Calculated results with some random noise added

The magnesium-carbon pair (MgHf–CO) in monoclinic hafnium oxide in P21/c, No. 14 was studied in approximate HSE, where its E_b (energy cost of separating the pair) for (C_O-Mg_Hf)′′′′ from C_O′′ + Mg_Hf′′ equals -1.4 eV.